Predictions of a model fitted to DFT for materials that may not exist

| crystal | symmetry | system | method | remark | result |
|---|---|---|---|---|---|
| SnGe2O6 | P42/mnm, no. 136 | interstitial H | an ML model of the study of a defect (r2SCAN, against HSE06's band edges) | further charges may be stable | defect's formation energy in mid-gap, under the growth that favours it -0.2 eV |
| NbN(10-10) (P-6m2)/Cs2PbCl6(110) (Fm-3m) | - | - | ML-r2SCAN+rVV10 with HSE06 band edges | this method failed a lab check | electron barrier 0.2 eV |
| SnSr2BaO5 | Immm, no. 71 | - | ML-r²SCAN | - | formation energy -2.7 eV per atom |
| Zr10Hf6N9 | I4/mcm, no. 140 | - | ML-r²SCAN | - | predicted band gap 0.0 eV |
| bilayer W3S4 | - | - | ML-r2SCAN+rVV10 | this method failed a lab check | work of separation 0.39 J/m² |
| NaWO(PO4) | P212121 | - | ML-r2SCAN+U | - | bulk modulus 84 GPa |
| Mg4Ga18Ag15Pd3 | R-3m | - | ML-r²SCAN | - | predicted band gap 0.0 eV |
| SnRh4La2As3 | P-4m2, no. 115 | - | ML-r²SCAN | - | plasma frequency 3.5 eV |
| monolayer ZrNCl on TiN(110) | - | - | ML-r2SCAN+rVV10 with HSE06 band edges | this method failed a lab check | electron barrier -0.2 eV |
| Fe12GaY4Ge13 | Pmm2, no. 25 | - | ML-r²SCAN | - | plasma frequency 1.8 eV |
| AgY3SiSe7 | P63, no. 173 | (10-10)-oriented surface | ML-r²SCAN | - | surface energy 0.5 J/m² |
| SrBH4·H2O | P21/c, no. 14 | (001)-oriented surface, from the bulk band edges | ML-r2SCAN+rVV10 | - | ionization energy 6.8 eV |
| Ga3AsTe3 | P63/m | (10-10) surface, from the bulk band edges | ML-HSE | - | ionization energy 5.2 eV |
| LaZn(100) (Pm-3m)/BaGeF6(10-10) (R-3m) | - | - | ML-r2SCAN+rVV10 | this method failed a lab check | work of separation 1.4 J/m² |
| Sr2AuO3 | Cmcm | - | ML-r²SCAN | - | bulk modulus 89 GPa |
| SnAl4Se7 | Pc, no. 7 | - | ML-r2SCAN+rVV10 | - | electron effective mass 0.7 electron masses |
| Ga7AlO12 | P-1 | Ge on Al's site | ML-r2SCAN with HSE06 band edges | further charges may be stable | transition level above valence band (+1/0) 4.4 eV |
| ScB2 on InGaAs2(110) | - | - | ML-r2SCAN with HSE06 band edges | this method failed a lab check | electron barrier -0.1 eV |
| Tl4Ga6Se5S5 | C222 | - | ML-r²SCAN | - | mean lattice thermal conductivity with one isotope of each element at 300 K by the Boltzmann equation in r2SCAN 0.4 W/(m K) |
| Ba4Fe6O12(SeO4) | I-43m | - | ML-r2SCAN and r2SCAN+rVV10 | - | electronic permittivity 3.8 |
| Ga3NdRaO7 | Cmm2, no. 35 | - | ML-r2SCAN, quasi-harmonic to first order | - | mean linear thermal expansion at 300 K by r2SCAN 7 10⁻⁶/K |
| BaWInGe2 | I-4m2 | - | ML-r²SCAN | - | bulk modulus 69 GPa |
| ZrC on BP(110) | - | - | ML-r²SCAN | - | interface energy 1.3 J/m² |
| Ti9Bi4O18 | Pmmm, no. 47 | - | ML-r²SCAN | - | shear modulus 35 GPa |
| Ag3SbS4 | Pmn21, no. 31 | antimony–sulfur anti-site defect pair, charge: 0 | ML-r²SCAN | - | energy to exchange two nearby atoms 2.9 eV |
| Mg4Zr2SiAg | R-3m | - | ML-r²SCAN | - | shear modulus 39 GPa |
| SrHfO3/Ca0.5Pb0.5SnO3 heterostructure (substrate: BiScO3(001)) | - | - | an ML model of a dielectric-dependent hybrid + SOC | this method failed a lab check | hole barrier from the first layer into the second -1.2 eV |
| Cr4ZnTi3Mg3O16 | P1, no. 1 | - | ML-r2SCAN+U | - | electron effective mass 6 electron masses |
| MnNi5Li2O8 | Immm, no. 71 | - | ML-r2SCAN+U | - | shear modulus 100 GPa |
| CuGeO3 | P-1, no. 2 | (10-3)-oriented surface | ML-RPBE | - | adsorption energy of H by RPBE -0.8 eV |
| Nb2CoSr3O9 | P-3m1, no. 164 | - | ML-r2SCAN+U and HSE06 | - | electronic permittivity 4.4 |
| amorphous Ga5Sb35Se50Zn10 | - | - | ML-r2SCAN+rVV10 | a learned potential made the glass | formation energy -0.3 eV/atom |